Al43.3Si1.8O27.4N27.4 glass / ML-r2SCAN with HSE06's shift (remark: a learned potential made the glass; this method failed a lab check) / estimated Tauc gap energy E_T: 4.2 eV
Ta16.5W6.5Al6.5O70.5 glass / ML-r2SCAN with HSE06's shift (remark: a learned potential made the glass; this method failed a lab check) / estimated Tauc gap energy E_T: 4.3 eV
Si26.3B5Ba4.3O64.4 glass / ML-r2SCAN with HSE06's shift (remark: a learned potential made the glass; this method failed a lab check) / estimated Tauc gap energy E_T: 6.8 eV
Al28.2Bi17.3O27.3N27.3 glass / ML-r2SCAN with HSE06's shift (remark: a learned potential made the glass; this method failed a lab check) / estimated Tauc gap energy E_T: 2.9 eV
amorphous Si48La44Zr8 oxide / ML-r2SCAN with HSE06's shift (remark: a learned potential made the glass; this method failed a lab check) / estimated Tauc gap energy E_T: 6.0 eV
Si30.5La4.2O61.4N3.9 glass / ML-r2SCAN with HSE06's shift (remark: a learned potential made the glass; this method failed a lab check) / estimated Tauc gap energy E_T: 6.2 eV
germanium-arsenic-selenium glass (53 at.% Ge, 26 at.% As and 21 at.% Se) / ML-r2SCAN with HSE06's shift (remark: a learned potential made the glass; this method failed a lab check) / estimated Tauc gap energy E_T: 0.5 eV
Hf24.4Nb5.3La1.7Al1.7O67 glass / ML-r2SCAN with HSE06's shift (remark: a learned potential made the glass; this method failed a lab check) / estimated Tauc gap energy E_T: 4.5 eV
amorphous Sc87Si13 oxynitride with 16% N / ML-r2SCAN with HSE06's shift (remark: a learned potential made the glass; this method failed a lab check) / estimated Tauc gap energy E_T: 4.2 eV
Mg26.1Hf16O58 glass / ML-r2SCAN with HSE06's shift (remark: a learned potential made the glass; this method failed a lab check) / estimated Tauc gap energy E_T: 5.4 eV
germanium-antimony-sulfur glass (40 at.% Ge, 7 at.% Sb and 53 at.% S) / ML-r2SCAN with HSE06's shift (remark: a learned potential made the glass; this method failed a lab check) / estimated Tauc gap energy E_T: 1.2 eV
Ta26.45Si1.74La0.87O70.93 glass / ML-r2SCAN with HSE06's shift (remark: a learned potential made the glass; this method failed a lab check) / estimated Tauc gap energy E_T: 4.7 eV